# A fitted model's guesses (not simulated directly)

rhombohedral Ba$_6$Cr$_2$N$_6$H (R$\bar{3}$, #148) by ML-r2SCAN => log moment slope with log volume 0.86
tetragonal MgSnAs$_2$ (I$\bar{4}$2d, #122), antisite Sn on the As sublattice (SnAs), in the growth environment that most promotes this defect by ML-r2SCAN with HSE06 band edges (remark: further charges may be stable) => formation energy with Fermi level at valence band top (charge +1) 1.30 eV